Within ML-HSE06, Te on O's site in SrAu2O4 in I41/a (remark: further charges may be stable) is found to have a transition level above valence band (+1/0) of 0.98 eV.